Estimates, from a fitted model

For each compound: ML-estimated smallest direct gap [electron volts]; ML-estimated band gap [eV]
K₁₆Li₂SO₁₂, 3.64, 3.1
GeO, 3.17, 2.0
In₀.₉₉AgSn₀.₀₁O₂, 2.97, 2.6
EuKSe₂, 1.46, 1.5
Cs₂Ge₂Se₅, 2.13, 2.1
CrSrSb₂O₇, 3.05, 2.3
AgTmSrSe₃ (Cmcm, No. 63), 2.48, 2.2
Fe₄Ca₃O₉, 2.18, 2.0
P3221 TlIn6Te10, 1.19, 1.0
BiAu₂HgS₄, 1.36, 1.3
Sn0.92In0.08S, 1.28, 1.1
In₂PdS₄, 1.84, 1.4
Co₂Lu₃Sr₄N₇, 1.14, 1.0
Zn₃PN, 1.37, 1.1
SbSe₄Ag₃, 0.84, 0.71
Cs₂AgBiBr₄.₅I₁.₅, 2.41, 2.2